Surrogate-model predictions

YCo5(10-10) on an AlF3(01-12) substrate was studied in ML-predicted r2SCAN+rVV10 (remark: this method failed a lab check: work of separation), where its work of separation equals 1.02 J/m².

Within ML-predicted r2SCAN+rVV10, InF3(01-12) on a BiNbO4(010) substrate is found to have a work of separation of 0.32 J/m².

Within ML-predicted r2SCAN+rVV10, WC(10-10) on a PtCoO2(0001) substrate is found to have a work of separation of 5.85 J/m².

Within ML-predicted r2SCAN+rVV10, Zr(0001) on a Mo(100) substrate is found to have a work of separation of 4.81 J/m².

P-3m1 TiSe2(0001) on I-42d AgInSe2(110) was studied in ML-predicted r2SCAN+rVV10 (remark: this method failed a lab check: work of separation), where its work of separation equals 0.23 J/m².

ScS(100) on a HoHg(100) substrate was studied in ML-predicted r2SCAN+rVV10, where its work of separation equals 1.87 J/m².

SiTe2(10-10) on a RbYS2(10-14) substrate was studied in ML-predicted r2SCAN+rVV10 (remark: this method failed a lab check: work of separation), where its work of separation equals 0.3 J/m².

I4/mmm Ba2PbO4(110) on Fm-3m BaS(100) was studied in ML-predicted r2SCAN+rVV10, where its work of separation equals 0.77 J/m².

Within ML-predicted r2SCAN+rVV10, P4/mmm CoPt(100) on Pnma Ni2Si(100) is found to have a work of separation of 4.59 J/m².

Rb2CaH4(001) on a RbF(100) substrate was studied in ML-predicted r2SCAN+rVV10, where its work of separation equals 0.16 J/m².

TiAl3(112) on a Pd4S(001) substrate was studied in ML-predicted r2SCAN+rVV10, where its work of separation equals 4.24 J/m².

Within ML-predicted r2SCAN+rVV10, NiSi(111) on an Y2C(0001) substrate is found to have a work of separation of 3.33 J/m².

Within ML-predicted r2SCAN+rVV10, Ba2MgWO6(100) on a monoclinic Al2O3(100) substrate is found to have a work of separation of 1.9 J/m².

Within ML-predicted r2SCAN+rVV10, CrB(111) on a trigonal SiO2(01-11) substrate (remark: this method failed a lab check: work of separation) is found to have a work of separation of 1.5 J/m².

NbC(100) on a NbAs2(10-1) substrate was studied in ML-predicted r2SCAN+rVV10, where its work of separation equals 1.1 J/m².

Sc2C(01-11) on a Th(100) substrate was studied in ML-predicted r2SCAN+rVV10, where its work of separation equals 1.97 J/m².

Within ML-predicted r2SCAN+rVV10, Fm-3m TiN(100) on P4/mmm MnGa(001) is found to have a work of separation of 2.5 J/m².

Within ML-predicted r2SCAN+rVV10, Pm-3m SmRh(111) on P3221 SiO2(01-11) (remark: this method failed a lab check: work of separation) is found to have a work of separation of 2.51 J/m².

Within ML-predicted r2SCAN+rVV10, the Pd(001)/bismite-structured Bi2O3(−101) interface (remark: this method failed a lab check: a work of adhesion's change between two substrates) is found to have a work of separation of 1.24 J/m².

NaTmS2(10-14) on a NaHoS2(10-14) substrate was studied in ML-predicted r2SCAN+rVV10, where its work of separation equals 1.31 J/m².

Within ML-predicted r2SCAN+rVV10, ZnSnF6(01-12) on a Cs2PtC2(10-10) substrate is found to have a work of separation of 0.72 J/m².

Within ML-predicted r2SCAN+rVV10, Nb5Si3(100) on a NaInS2(10-11) substrate (remark: this method failed a lab check: work of separation) is found to have a work of separation of 2.03 J/m².

TeO2(100) on a CaMgC2O6(10-14) substrate was studied in ML-predicted r2SCAN+rVV10, where its work of separation equals 0.51 J/m².

Within ML-predicted r2SCAN+rVV10, Fm-3m Ag(100) on I-4 Ni3P(110) is found to have a work of separation of 2.1 J/m².